1. SnS monolayer supported on HfTe2: ML-r²SCAN+rVV10 with HSE06 band edges (remark: this method failed a lab check) Schottky barrier Φn 1.73 eV
2. MoTe2 monolayer supported on RuAl (110): ML-r²SCAN+rVV10 work of adhesion W_adh for rigid separation 1.53 J/m²
3. Ce2ZnGaN4 in R-3m: ML-r2SCAN meta-GGA incompressibility 158 GPa
4. Ba3RaCa4Te2Se6 in #1: ML-HSE06 hybrid DFT optical permittivity ε_opt 5.11
5. HfW3Cl10 in Cccm: an ML model of an optimally tuned hybrid with spin-orbit coupling predicted band gap Eg 4.74 eV
6. La3Mg4Ag2Au3 in Pmmm: ML-r2SCAN meta-GGA plasma energy ħω_p 3.72 eV
7. Sr(111) on BeAl2O4(100) (olivine structure): ML-r²SCAN+rVV10 with HSE06 band edges Schottky barrier Φn 3.60 eV
8. Zn6In18Ag15Pt5 in #12: ML-r²SCAN, quasi-harmonic to first order r2SCAN-calculated average linear thermal expansivity at T = 300 K 17.5 ppm/K